Mg₄Co₃Ge₁₆ [P4/mmm] by ML-DFT-r2SCAN => estimated Eg 0.0 eV
(1 1 4) Ni₂Pt₂Cu surface [Immm] by ML-DFT-r2SCAN => E_vac − EF 5.0 eV
K₃AgRh₉Pb₃S₇ [C222] by ML-r2SCAN+rVV10 => bulk modulus B0 62 GPa
W₃Mo–a-ZrO₂ interface by ML-DFT-r2SCAN (remark: a learned potential made the glass) => unrelaxed W_sep 3.1 J/m2